Approximate values: calculated results with some random noise added.

The approximate hybrid DFT (HSE06) prediction for the E_c − ε(+/2+) of a lanthanum-on-hafnium substitution paired with a magnesium-on-hafnium substitution in ferroelectric orthorhombic hafnium(IV) oxide (remark: the host may rearrange around La_Hf–Mg_Hf(+2); the host may rearrange around La_Hf–Mg_Hf(+1)) is 5.6 eV.
For the shift in band alignment of In0.5Al0.5As with respect to In0.5Ga0.5As of the In0.5Al0.5As/In0.5Ga0.5As(001) heterojunction with an interfacial P_As defect (0.72×10¹⁴ per cm²), approximate DFT (r2SCAN) yields -0.02 eV.
Note that the approximate DFT (r2SCAN) ΔE_seg (Al0.25Ga0.75N bulk → interface) for Sc substituting for Al or Ga at the Al0.25Ga0.75N/GaN(0001) interface (0.95×10¹⁴ per cm²) is 0.05 eV.
Approximate r²SCAN+rVV10 | Nb5Se4 (100) covered by ZrIr3 (110) | interfacial work of separation | 3.0 J/m2
This section concerns a PbO/ZnPS3 heterobilayer, whose barrier height for electrons going from the bottom layer to the top layer in approximate r²SCAN+rVV10 with HSE06 band edges is about 1.12 eV.
Entry for R-3m Ba3Nb2O8(01-15) on P-3m1 SrMg2Bi2(10-11): approximate r²SCAN+rVV10 with HSE06 band edges barrier height for holes going from the film to the substrate = about -4.62 eV.
Applied to migration of the N_O–V_O pair in zircon-type ZrSiO4 (I41/amd, q = +1) (remark: In r2SCAN a form with the empty site further from the guest, or the host further rearranged, lies up to 0.5 eV below the lowest compact form; The r2SCAN search in 96 sites also met a path whose top is at only about 1.8 eV), approximate hybrid DFT (HSE06) gives the maximum E_saddle among steps that move the dopant as 1.98 eV.
With exchange and correlation described by approximate DFT (r2SCAN), the metastable ε(+/2+) − E_v for N on O's site next to Sr on Hf's site in monoclinic HfO2 (P21/c) is 1.2 eV.
The short answer is that the approximate r²SCAN with HSE06 band edges hole Schottky barrier for the GaN (10-10)/TiZn3 interface (remark: this method failed its lab check) is 2.2 eV.
For B substituting for Al or Ga at the AlN/GaN(0001) interface (2.85×10¹⁴ per cm²), the approximate DFT (r2SCAN) energy of partitioning from GaN into AlN is 0.14 eV.
The approximate DFT (r2SCAN) data give the relative energy E_rel at the nitrogen site in the 4th atomic plane of GaN (main interface site as reference) for the In0.25Ga0.75N/GaN(0001) heterojunction with an interfacial P_N defect (2.85×10¹⁴ per cm²) as about 0.35 eV.
In the approximate DFT (r2SCAN) description of Re solute in Ni at 450 K, the most negative segregation energy is about -0.41 eV.
